formula & symmetry & method & average elastic wave velocity v$_{m}$ [km/s] \\
\hline
Cr$_{14}$TiSi & P$\bar{3}$1m & ML-DFT (r2SCAN) & 4.5 \\
CaTiSeO6 & P-31c & ML-DFT (r2SCAN) & 4.2 \\